orthorhombic Er2InSnGe2 (Cmcm) was studied in ML-r2SCAN meta-GGA, where its bulk resistivity at room temperature equals 22.9 μΩ·cm. Within ML-PBEsol with spin–orbit coupling, trigonal Sc8Bi7As (P3m1) is found to have a bulk resistivity at room temperature of 37.9 μΩ·cm. hexagonal PrCrCa (P-62m) was studied in ML-r2SCAN meta-GGA, where its bulk resistivity at room temperature equals 118 μΩ·cm. orthorhombic Zr3SnB (Cmcm) was studied in ML-r2SCAN meta-GGA, where its bulk resistivity at room temperature equals 42.6 μΩ·cm.